# ML estimates for real and hypothetical materials

Calculations on a-SiO2/(Mg,W)O_x/a-HfO2 (Mg:W = 50:50 in the interlayer) with ML-r2SCAN (remark: a learned potential made the glass; this method failed a lab check; the HfO2 is largely crystalline) yield a threshold voltage shift of -0.20 V.
With ML-r²SCAN+rVV10, we obtain for BaMgS2 [I4_1/amd] an estimated band gap of 2.4 eV.